# Values estimated by a neural network (not first-principles results)

Zn0.375Cd0.625S0.6875Te0.3125/In0.5625Al0.4375P on InP(001) | ML-HSE06+SOC (remark: this method failed a lab check) | valence band offset of Zn₀.₃₇₅Cd₀.₆₂₅S₀.₆₈₇₅Te₀.₃₁₂₅ with respect to In₀.₅₆₂₅Al₀.₄₃₇₅P -0.01 eV
interface of SiSn (Sn content 3.125%) with SiGe (Ge content 43.75%) on Si(001) | ML-HSE06+SOC (remark: this method failed a lab check) | valence band offset of Si₀.₉₆₈₇₅Sn₀.₀₃₁₂₅ with respect to Si₀.₅₆₂₅Ge₀.₄₃₇₅ -0.32 eV
interface of Sn with SiGe (Ge content 18.75%) on Ge(110) | ML-HSE06+SOC (remark: this method failed a lab check) | valence band offset of Sn with respect to Si₀.₈₁₂₅Ge₀.₁₈₇₅ 0.74 eV
In0.75Al0.25As/GaAs0.125Sb0.875 on In0.375Al0.625As(001) | ML-HSE06+SOC (remark: this method failed a lab check) | valence band offset of In₀.₇₅Al₀.₂₅As with respect to GaAs₀.₁₂₅Sb₀.₈₇₅ -0.84 eV
interface of AlP with Ge on AlAs(110) | ML-HSE06+SOC (remark: this method failed a lab check) | valence band offset of AlP with respect to Ge -1.56 eV
Al0.125Ga0.875As0.25P0.75/Si0.15625Ge0.84375 on GaAs(110) | ML-HSE06+SOC (remark: this method failed a lab check) | valence band offset of Al₀.₁₂₅Ga₀.₈₇₅As₀.₂₅P₀.₇₅ with respect to Si₀.₁₅₆₂₅Ge₀.₈₄₃₇₅ -0.79 eV
interface of GaAsSb (Sb content 62.5%) with InAlP (In content 62.5%) on GaAs(001) | ML-HSE06+SOC (remark: this method failed a lab check) | valence band offset of GaAs₀.₃₇₅Sb₀.₆₂₅ with respect to In₀.₆₂₅Al₀.₃₇₅P 1.40 eV
interface of Si₀.₀₆₂₅Ag₀.₉₃₇₅ with SiGe (Ge content 75%) on Ge(001) | ML-HSE06+SOC (remark: this method failed a lab check) | valence band offset of Si₀.₀₆₂₅Ag₀.₉₃₇₅ with respect to Si₀.₂₅Ge₀.₇₅ -0.47 eV
interface of In₀.₅Ga₀.₅As₀.₆₂₅Sb₀.₃₇₅ with InPSb (Sb content 50%) on GaSb(110) | ML-HSE06+SOC (remark: this method failed a lab check) | valence band offset of In₀.₅Ga₀.₅As₀.₆₂₅Sb₀.₃₇₅ with respect to InP₀.₅Sb₀.₅ 0.04 eV
interface of InGaAs (In content 93.75%) with AlGaSb (Al content 62.5%) on InAs(001) | ML-HSE06+SOC (remark: this method failed a lab check) | valence band offset of In₀.₉₃₇₅Ga₀.₀₆₂₅As with respect to Al₀.₆₂₅Ga₀.₃₇₅Sb -0.37 eV
Si0.40625Ge0.59375/Si0.46875Ge0.53125 on Si(001) | ML-HSE06+SOC (remark: this method failed a lab check) | valence band offset of Si₀.₄₀₆₂₅Ge₀.₅₉₃₇₅ with respect to Si₀.₄₆₈₇₅Ge₀.₅₃₁₂₅ 0.07 eV
interface of InAsSb (Sb content 25%) with In₀.₄₃₇₅Ga₀.₅₆₂₅As₀.₀₆₂₅P₀.₄₃₇₅Sb₀.₅ on InP(110) | ML-HSE06+SOC (remark: this method failed a lab check) | valence band offset of InAs₀.₇₅Sb₀.₂₅ with respect to In₀.₄₃₇₅Ga₀.₅₆₂₅As₀.₀₆₂₅P₀.₄₃₇₅Sb₀.₅ 0.19 eV
interface of GaPSb (Sb content 31.25%) with In₀.₃₇₅Al₀.₆₂₅As₀.₂₅P₀.₇₅ on Al₀.₉₃₇₅Ga₀.₀₆₂₅As(001) | ML-HSE06+SOC (remark: this method failed a lab check) | valence band offset of GaP₀.₆₈₇₅Sb₀.₃₁₂₅ with respect to In₀.₃₇₅Al₀.₆₂₅As₀.₂₅P₀.₇₅ 0.82 eV
In0.6875Al0.3125As0.6875P0.3125/InAs0.6875P0.3125 on GaAs(001) | ML-HSE06+SOC (remark: this method failed a lab check) | valence band offset of In₀.₆₈₇₅Al₀.₃₁₂₅As₀.₆₈₇₅P₀.₃₁₂₅ with respect to InAs₀.₆₈₇₅P₀.₃₁₂₅ -0.26 eV
interface of In₀.₈₁₂₅Al₀.₁₂₅Ga₀.₀₆₂₅Sb with InAlSb (In content 75%) on InAs₀.₅P₀.₅(001) | ML-HSE06+SOC (remark: this method failed a lab check) | valence band offset of In₀.₈₁₂₅Al₀.₁₂₅Ga₀.₀₆₂₅Sb with respect to In₀.₇₅Al₀.₂₅Sb 0.08 eV
interface of In₀.₆₈₇₅Al₀.₁₂₅Ga₀.₁₈₇₅As₀.₈₇₅Sb₀.₁₂₅ with GaAsSb (Sb content 93.75%) on InP(001) | ML-HSE06+SOC (remark: this method failed a lab check) | valence band offset of In₀.₆₈₇₅Al₀.₁₂₅Ga₀.₁₈₇₅As₀.₈₇₅Sb₀.₁₂₅ with respect to GaAs₀.₀₆₂₅Sb₀.₉₃₇₅ -0.63 eV
interface of GaSb with In₀.₈₁₂₅Al₀.₀₆₂₅Ga₀.₁₂₅As on In₀.₈₁₂₅Ga₀.₁₈₇₅As(001) | ML-HSE06+SOC (remark: this method failed a lab check) | valence band offset of GaSb with respect to In₀.₈₁₂₅Al₀.₀₆₂₅Ga₀.₁₂₅As 0.71 eV
InAs0.6875P0.3125/Hg0.4375Cd0.125Mg0.4375S0.75Se0.25 on InP(110) | ML-HSE06+SOC (remark: this method failed a lab check) | valence band offset of InAs₀.₆₈₇₅P₀.₃₁₂₅ with respect to Hg₀.₄₃₇₅Cd₀.₁₂₅Mg₀.₄₃₇₅S₀.₇₅Se₀.₂₅ 1.19 eV
interface of In₀.₁₈₇₅Ga₀.₈₁₂₅As₀.₆₈₇₅Sb₀.₃₁₂₅ with ZnSeTe (Te content 68.75%) on InAs(001) | ML-HSE06+SOC (remark: this method failed a lab check) | valence band offset of In₀.₁₈₇₅Ga₀.₈₁₂₅As₀.₆₈₇₅Sb₀.₃₁₂₅ with respect to ZnSe₀.₃₁₂₅Te₀.₆₈₇₅ 0.59 eV
interface of AlAsSb (Sb content 43.75%) with InAsP (P content 56.25%) on GaSb(001) | ML-HSE06+SOC (remark: this method failed a lab check) | valence band offset of AlAs₀.₅₆₂₅Sb₀.₄₃₇₅ with respect to InAs₀.₄₃₇₅P₀.₅₆₂₅ 0.15 eV
interface of Ge with AlAsP (P content 18.75%) on Ge(110) | ML-HSE06+SOC (remark: this method failed a lab check) | valence band offset of Ge with respect to AlAs₀.₈₁₂₅P₀.₁₈₇₅ 1.34 eV
interface of InGaAs (In content 31.25%) with In₀.₅₆₂₅Al₀.₀₆₂₅Ga₀.₃₇₅As₀.₆₂₅Sb₀.₃₇₅ on GaAs(110) | ML-HSE06+SOC (remark: this method failed a lab check) | valence band offset of In₀.₃₁₂₅Ga₀.₆₈₇₅As with respect to In₀.₅₆₂₅Al₀.₀₆₂₅Ga₀.₃₇₅As₀.₆₂₅Sb₀.₃₇₅ -0.60 eV
interface of InGaAs (In content 37.5%) with In₀.₁₈₇₅Al₀.₈₁₂₅As₀.₅Sb₀.₅ on InAs(110) | ML-HSE06+SOC (remark: this method failed a lab check) | valence band offset of In₀.₃₇₅Ga₀.₆₂₅As with respect to In₀.₁₈₇₅Al₀.₈₁₂₅As₀.₅Sb₀.₅ 0.12 eV
interface of InPSb (Sb content 43.75%) with InAsP (P content 18.75%) on InAs(110) | ML-HSE06+SOC (remark: this method failed a lab check) | valence band offset of InP₀.₅₆₂₅Sb₀.₄₃₇₅ with respect to InAs₀.₈₁₂₅P₀.₁₈₇₅ 0.31 eV
InAs0.375P0.625/MgSe on GaSb(001) | ML-HSE06+SOC (remark: this method failed a lab check) | valence band offset of InAs₀.₃₇₅P₀.₆₂₅ with respect to MgSe 1.49 eV
interface of In₀.₁₈₇₅Ga₀.₈₁₂₅As₀.₇₅P₀.₂₅ with Ge on GaAs(001) | ML-HSE06+SOC (remark: this method failed a lab check) | valence band offset of In₀.₁₈₇₅Ga₀.₈₁₂₅As₀.₇₅P₀.₂₅ with respect to Ge -0.61 eV
interface of AlN with InGaN (In content 18.75%) on AlN(0001) | ML-HSE06+SOC (remark: this method failed a lab check) | valence band offset of AlN with respect to In₀.₁₈₇₅Ga₀.₈₁₂₅N -1.11 eV
In0.375Ga0.625As0.5625Sb0.4375/GaSb on In0.25Ga0.75Sb(001) | ML-HSE06+SOC (remark: this method failed a lab check) | valence band offset of In₀.₃₇₅Ga₀.₆₂₅As₀.₅₆₂₅Sb₀.₄₃₇₅ with respect to GaSb -0.15 eV
interface of InGaSb (In content 31.25%) with InAs on In₀.₆₈₇₅Al₀.₃₁₂₅Sb(001) | ML-HSE06+SOC (remark: this method failed a lab check) | valence band offset of In₀.₃₁₂₅Ga₀.₆₈₇₅Sb with respect to InAs 0.38 eV
Al0.5625Ga0.4375N/ZnO on In0.3125Al0.6875N(0001) | ML-HSE06+SOC (remark: this method failed a lab check) | valence band offset of Al₀.₅₆₂₅Ga₀.₄₃₇₅N with respect to ZnO -0.27 eV
In0.0625Al0.125Ga0.8125N/In0.125Al0.5Ga0.375N on GaN(10−10) | ML-HSE06+SOC (remark: this method failed a lab check) | valence band offset of In₀.₀₆₂₅Al₀.₁₂₅Ga₀.₈₁₂₅N with respect to In₀.₁₂₅Al₀.₅Ga₀.₃₇₅N 0.15 eV
interface of In₀.₁₈₇₅Ga₀.₈₁₂₅As₀.₅₆₂₅P₀.₄₃₇₅ with In₀.₀₆₂₅Al₀.₉₃₇₅As₀.₆₈₇₅P₀.₃₁₂₅ on GaAs(001) | ML-HSE06+SOC (remark: this method failed a lab check) | valence band offset of In₀.₁₈₇₅Ga₀.₈₁₂₅As₀.₅₆₂₅P₀.₄₃₇₅ with respect to In₀.₀₆₂₅Al₀.₉₃₇₅As₀.₆₈₇₅P₀.₃₁₂₅ 0.47 eV